Surrogate-model predictions

Crystal & Functional & Remark & Work of separation [J/m²] \\
\hline
hexagonal Tm(10$\bar{1}$0) on top of orthorhombic Cr$_{3}$C$_{2}$(001) & ML-predicted r²SCAN+rVV10 & - & 3.6 \\
face-centered cubic Ag(111) on top of α-BiNbO$_{4}$(010) & ML-predicted r²SCAN+rVV10 & this method failed a lab check: work of separation & 0.5 \\